ML estimates for possibly hypothetical materials.

formula & symmetry & method & predicted band gap volume deformation potential [eV] \\
\hline
LiH$_2$F$_6$ & P4$_2$/mnm, tetragonal & ML-r²SCAN+U & 0.1 \\
Tl$_3$PO$_4$ & P6$_3$, hexagonal & ML-r²SCAN & 1.5 \\
BaTl$_2$O$_4$ & R3c, rhombohedral & ML-r²SCAN & -1.8 \\
BaMnCo$_2$F$_8$ & P$\bar{1}$, triclinic & ML-r²SCAN+U & 0.5 \\
CaGeF$_6$ & Fm$\bar{3}$m, cubic & ML-r²SCAN & -5.3 \\
Al$_2$SiO$_4$F$_2$ & Pnma, orthorhombic & ML-r²SCAN & -9.3 \\
Sr$_2$Zr$_3$O$_8$ & Im$\bar{3}$m, cubic & ML-r²SCAN & -1.0 \\
Ba2HgF8 & C2/m & ML-r²SCAN+U & 0.5 \\
Cs$_{11}$Sb$_3$O$_{13}$ & P1, triclinic & ML-r²SCAN & -2.9 \\
GeNiMn$_3$O$_8$ & R$\bar{3}$m, rhombohedral & ML-r²SCAN+U & 0.9 \\
MgCdGe$_2$P$_4$ & I$\bar{4}$, tetragonal & ML-r²SCAN & -2.3 \\
KCoF$_3$ & Pm$\bar{3}$m, cubic & ML-r²SCAN+U & 1.5 \\
CuNiS$_4$O$_{10}$ & Cm, monoclinic & ML-r²SCAN+rVV10 & -0.3 \\
BaSc2Se4 & Cmcm & ML-r²SCAN & 2.9 \\
BaCa$_2$ZrO$_5$ & Immm, orthorhombic & ML-r²SCAN & -0.5 \\
ZnGa4P4S & R3m & ML-r²SCAN & 0.5 \\
C$_{17}$H$_{16}$O$_5$ & P$\bar{1}$, triclinic & ML-r²SCAN & 1.0 \\
Bi$_4$HgS$_7$ & Cm, monoclinic & ML-r²SCAN+rVV10 & 1.6 \\
Na$_4$Al$_3$Si$_3$O$_{12}$Cl & P$\bar{4}$3n, cubic & ML-r²SCAN & -4.7 \\
GaAsO$_3$ & P2$_1$/m, monoclinic & ML-r²SCAN+U & -1.1 \\
RbVF6 & P42/mcm & ML-r²SCAN & 0.0 \\
Ba$_4$BiYTi$_4$O$_{15}$ & Cmmm, orthorhombic & ML-r²SCAN & -1.7 \\
C$_{12}$H$_{13}$N$_5$O$_5$ & P2$_1$, monoclinic & ML-r²SCAN+rVV10 & 1.2 \\
InAuTe & P213 & ML-r²SCAN & -0.4 \\
MgBe$_3$S$_4$ & R3m, rhombohedral & ML-r²SCAN & 2.3 \\
SrNiGe2O6 & P-1 & ML-r²SCAN+U & -0.8 \\
K$_3$BAs$_2$ & P1, triclinic & ML-r²SCAN+rVV10 & -1.3 \\
Sr$_6$P$_2$NF$_3$ & C2/m, monoclinic & ML-r²SCAN+rVV10 & -1.4 \\
CuMg$_2$InSe$_4$ & I$\bar{4}$, tetragonal & ML-r²SCAN+rVV10 & -3.6 \\
Cr$_3$GaNi$_4$F$_{23}$ & I$\bar{4}$2d, tetragonal & ML-r²SCAN+U & 0.2 \\
TeSiSe$_3$ & R3m, rhombohedral & ML-r²SCAN+rVV10 & 1.9 \\
BeF$_2$ & P$\bar{3}$m1, trigonal & ML-r²SCAN+U+rVV10 & -1.7 \\